SiGe (001)/ErH2 interface by ML-r2SCAN with HSE06 band edges (remark: this method failed a lab check; 4f levels left out) => electron barrier 0.33 eV
AlN (10-10)/NiSi interface by ML-r2SCAN with HSE06 band edges (remark: this method failed a lab check) => electron barrier 2.53 eV